Properties predicted by machine learning for known or invented materials

Calculations on CuScSnSe3 [P21/m] (absolute temperature 300 K) with ML-r²SCAN+rVV10 yield an isotopically pure lattice thermal conductivity of 1.02 W/(m K).

Calculations on KGeAs [P63mc] (absolute temperature 300 K) with ML-r²SCAN+rVV10 yield an isotopically pure lattice thermal conductivity of 4.8 W/(m K).

With ML-r²SCAN+U, we obtain for SrV2(Re2O7)2 [P-1] (absolute temperature 300 K) an isotopically pure lattice thermal conductivity of 5.8 W/(m K).

With ML-DFT-r2SCAN, we obtain for BaLuAgSe3 [Cmcm] (absolute temperature 300 K) an isotopically pure lattice thermal conductivity of 1.52 W/(m K).

With ML-r²SCAN+U, we obtain for BaCoI2O7 [P21/c] (absolute temperature 300 K) an isotopically pure lattice thermal conductivity of 1.49 W/(m K).

Calculations on KNaCuP [P4/mmm] with ML-r²SCAN+rVV10 yield a mean lattice thermal conductivity with one isotope of each element at 300 K by the Boltzmann equation in r2SCAN of 2.25 W/(m K).

With ML-r²SCAN+rVV10, we obtain for KRbNbSbO4 [C2] a mean lattice thermal conductivity with one isotope of each element at 300 K by the Boltzmann equation in r2SCAN of 2.18 W/(m K).

Calculations on Sc2AsRhO6 [P21/c] with ML-DFT-r2SCAN yield a mean lattice thermal conductivity with one isotope of each element at 300 K by the Boltzmann equation in r2SCAN of 6.3 W/(m K).

With ML-r²SCAN+rVV10, we obtain for MgBa2S3 [Cc] a mean lattice thermal conductivity with one isotope of each element at 300 K by the Boltzmann equation in r2SCAN of 1.64 W/(m K).

Calculations on HoRh3O6 [C2/m] (temperature: 300) with ML-DFT-r2SCAN yield a mean lattice thermal conductivity with one isotope of each element at 300 K by the Boltzmann equation in r2SCAN of 20.1 W/(m K).

Calculations on K2MoP2O7 [Imma] (absolute temperature 300 K) with ML-DFT-r2SCAN yield an isotopically pure lattice thermal conductivity of 1.37 W/(m K).

Calculations on Cu2ZnZrS4 [I-42m] with ML-r²SCAN+rVV10 yield a mean lattice thermal conductivity with one isotope of each element at 300 K by the Boltzmann equation in r2SCAN of 3.4 W/(m K).

Calculations on AgPdCrO4 [Imma] (absolute temperature 300 K) with ML-r²SCAN+U yield an isotopically pure lattice thermal conductivity of 6.6 W/(m K).

Calculations on ZnY2Se4 [Fd-3m] with ML-r²SCAN+rVV10 yield a mean lattice thermal conductivity with one isotope of each element at 300 K by the Boltzmann equation in r2SCAN of 4.6 W/(m K).

With ML-r²SCAN+rVV10, we obtain for Cd2Ge2As3P [C2] a mean lattice thermal conductivity with one isotope of each element at 300 K by the Boltzmann equation in r2SCAN of 7.4 W/(m K).

Calculations on strontium selenogallate (SrGa2Se4) [I-4] with ML-DFT-r2SCAN yield a mean lattice thermal conductivity with one isotope of each element at 300 K by the Boltzmann equation in r2SCAN of 1.18 W/(m K).

Calculations on Na2Zr7TiSb10O32 [P4bm] with ML-DFT-r2SCAN yield a mean lattice thermal conductivity with one isotope of each element at 300 K by the Boltzmann equation in r2SCAN of 1.58 W/(m K).

Calculations on Sr3ZnRu2O9 [P1] (temperature: 300) with ML-DFT-r2SCAN yield a mean lattice thermal conductivity with one isotope of each element at 300 K by the Boltzmann equation in r2SCAN of 1.87 W/(m K).

With ML-DFT-r2SCAN, we obtain for Na2Mg2UGe2Te3S6 [P-1] (absolute temperature 300 K) an isotopically pure lattice thermal conductivity of 0.86 W/(m K).

With ML-DFT-r2SCAN, we obtain for Be2SnS3 [Cmc21] (absolute temperature 300 K) an isotopically pure lattice thermal conductivity of 6.9 W/(m K).

With ML-r²SCAN+rVV10, we obtain for silver aluminum telluride (AgAlTe2) [Pmc21] (temperature: 300) a mean lattice thermal conductivity with one isotope of each element at 300 K by the Boltzmann equation in r2SCAN of 1.56 W/(m K).

Calculations on BaAc2BeS5 [I4/mcm] (temperature: 300) with ML-DFT-r2SCAN yield a mean lattice thermal conductivity with one isotope of each element at 300 K by the Boltzmann equation in r2SCAN of 1.36 W/(m K).

Calculations on ordered BiSe0.5S1.5 [Cmc21] (temperature: 300) with ML-r²SCAN+rVV10 yield a mean lattice thermal conductivity with one isotope of each element at 300 K by the Boltzmann equation in r2SCAN of 0.89 W/(m K).

With ML-r²SCAN+rVV10, we obtain for K3Rb3NbWS8 [Pnma] (absolute temperature 300 K) an isotopically pure lattice thermal conductivity of 0.40 W/(m K).